These calculated values have been blurred a little, so none is exact

monoclinic ZrO2 (space group P21/c), one Ge atom in place of a host Zr atom in the first coordination shell of Ge on the Zr sublattice
functional: approximate HSE06
0/-2 charge-state transition energy above the VBM: 3.65 eV

bixbyite Sc2O3, +3 state of diffusing N interstitials
functional: approximate r2SCAN
energy barrier for diffusion (excluding formation) (in all three dimensions): 1.13 eV

LiTaO3 (space group R3c), migration of interstitial manganese, rhombohedral, charge +2, unpaired electrons: 5
functional: approximate r2SCAN
activation energy for migration (in all three dimensions): 2.34 eV

alpha-GaN, N vacancy beside a Li atom occupying a Ga site
functional: approximate HSE06
binding energy (positive if they attract) (Fermi level at mid-gap): 1.92 eV